Surrogate-model predictions

{"formula": "wurtzite GaN", "sg": "P63mc", "case": "Ba on Ga's site next to Ca on Ga's site", "xc": "surrogate HSE06", "neutral-state association energy [eV]": 0.88}